Estimates from a network trained on simulations for materials that may not exist

| crystal | symmetry | method | resistivity times mean free path along worst axis [×10⁻¹⁶ Ω m²] |
|---|---|---|---|
| La2GaBi | Cmcm | ML-r2SCAN+rVV10 | 158 |
| Al1 N1 Nb1 Zr1 | No. 11 | ML-r2SCAN | 39 |
| Al1 B4 Ho1 | No. 55 | ML-r2SCAN | 39 |
| In2 Nb5 P1 | No. 140 | ML-r2SCAN | 29 |
| In4 Ru5 V1 | No. 123 | ML-r2SCAN | 41 |
| Ag1 Al2 Si1 Sr1 | No. 44 | ML-r2SCAN | 42 |
| Au3 B1 Fe1 | No. 99 | ML-r2SCAN | 22 |
| Ga1 Pt4 Sb3 Sr2 | No. 115 | ML-r2SCAN | 28 |